Machine-learning estimates, not calculations

estimated HSE gives Bi on Ge's site next to a vacancy of Ge in diamond-cubic Ge [Fd-3m] a pairing energy (neutral pair from neutral constituents, positive means attraction) of 1.91 eV.

ML-predicted HSE gives Mo on Zn's site next to interstitial Zn in zinc-blende ZnSe [F-43m] a pairing energy ((Mo_Zn-Zn_i)^{1+} formed from Mo_Zn^{0} + Zn_i^{1+}, positive means attraction) of 1.32 eV.